Machine-learning estimates, not calculations

## CaF2 (Fm-3m), N on F's site next to Zn on Ca's site
ML-predicted HSE results
remark: shallow levels aren't counted
ε(1+/2+) − Ev: 2.44 eV

## rutile SnO₂, defect pair of Zn on the Sn site and Fe on the Sn site
surrogate HSE results
association energy for (Fe_Sn-Zn_Sn) (q = 0) from Fe_Sn (q = 0) + Zn_Sn (q = 0) (positive means attraction): 1.16 eV